crystal & symmetry & theory & bulk modulus B$_0$ [GPa] \\
\hline
La$_2$Tl$_3$Cu$_3$Te$_3$S$_3$ & Cc & ML-DFT-r2SCAN & 39.5 \\
TaMoRe$_2$ & Fm$\bar{3}$m & ML-DFT-r2SCAN & 316 \\
BaMg$_3$BPt$_8$ & I4mm & ML-DFT-r2SCAN & 139 \\
Ti$_7$Sb & Fm$\bar{3}$m & ML-DFT-r2SCAN & 113 \\